# Machine-learning estimates

At the ML-r2SCAN+rVV10 level, CaZn2P2(10-11) covered by InSb(110) (remark: this method failed a lab check) shows a work of separation W_sep of 0.4 J/m2.
At the ML-r²SCAN level, MoCs4O5 in P1, No. 1 shows a modulus of rigidity (G) of 8 GPa.
At the ML-HSE06 level, a C_O center in Nb7Y3Li3K6Cs3O28 in P1, No. 1 (remark: further charges may be stable) shows an acceptor level (0/-) above Ev of 3.4 eV.
At the ML-r²SCAN level, the In2Cr3V3(10-11) surface in R32, No. 155 shows a work function φ of 4.0 eV.
At the ML model of the study of adsorption in HSE06 (starting from r2SCAN's structures) level, the BeZnGe2O4(1 0 0) surface in I-4, No. 82 shows an energy of hydrogen adsorption with the Heyd–Scuseria–Ernzerhof (HSE06) functional of 0.3 eV.
According to ML-r2SCAN+rVV10 with HSE06 band edges, Ta(110) on MgWO4(010) (wolframite structure) has a Schottky barrier Φn of 0.5 eV.
At the ML-r2SCAN+rVV10 level, CaSe(100) covered by KZnF3(110) (remark: this method failed a lab check) shows a work of separation W_sep of 0.7 J/m2.
According to ML-r²SCAN, the SnPb2O6(0 1 0) surface in Pnnm, No. 58 has an ionization energy of 7.8 eV.
According to ML-RPBE, the Ga8As7N(3 1 1) surface in F-43m, No. 216 has a ΔE_H (RPBE) of -0.5 eV.
At the ML-HSE06 level, Zn3AgPt2 in Cmm2, No. 35 shows an estimated bandgap of 0.0 eV.
According to ML-HSE06, BiSnMg3Cs in P4/nmm, No. 129 has an estimated bandgap of 0.4 eV.
According to ML-r²SCAN, a La3Cu gate on amorphous Al2O3 (remark: a learned potential made the glass; this method failed a lab check) has an effective work function (EWF) of 3.4 eV.
At the ML-r²SCAN level, the (100) surface of Ca15Zn4BeO20 in P1 (from the bulk band edges) shows an ionization energy of 4.3 eV.
At the ML-r2SCAN, quasi-harmonic to first order level, Al31ZnAs32 in I-43m, No. 217 shows a r2SCAN-calculated average linear thermal expansivity at T = 300 K of 5 ppm/°C.
At the ML-r2SCAN+rVV10 with HSE06 band edges level, In(101) on LaInO3(010) (orthorhombic perovskite structure) shows a Schottky barrier Φn of 1.5 eV.
At the ML-r2SCANh level, Fe2AuCa28CuO32 in P2_1, No. 4 shows a formation energy of -2.9 eV atom⁻¹.
At the ML-r2SCAN with HSE06 band edges level, a S_N center in Si3N4 in Fd-3m, No. 227 (in the growth environment that most promotes this defect) (remark: further charges may be stable) shows a formation energy for EF in the middle of the band gap of 3.6 eV.
At the ML-r²SCAN level, non-crystalline Si77N10H8Ba5 (ρ = 2.071 g/cm³) (remark: a learned potential made the glass) shows a low-frequency dielectric constant of 14.
At the ML-r2SCAN+rVV10 level, TiN(001) on top of FeB-structured TiSi(001) (remark: this method failed a lab check) shows a work of separation W_sep of 1.7 J/m2.
At the ML-r²SCAN level, the Hf2La3Ge4N11(1 1 0) surface in P4bm, No. 100 shows an ionization energy of 3.5 eV.
According to ML-r2SCAN+rVV10, a-Al63Ta28Zr9 (ρ = 2.501 g/cm³) (remark: a learned potential made the glass) has a per-atom formation energy of 0.0 eV atom⁻¹.
According to ML-r2SCAN+rVV10, C6H18Nb3InO3Cr3 in P-1 has an average electron effective mass of 8 mₑ.
At the ML-r2SCAN+rVV10 with HSE06 band edges level, MgMoO4(010) deposited on SrZrN2(10-14) shows a valence band discontinuity ΔEv (positive if higher in MgMoO4) of -3.5 eV.
According to ML-r2SCAN+rVV10, the Nb3Sb(1 3 0) surface in P4_2/n, No. 86 has a specific surface energy of 2.0 J/m2.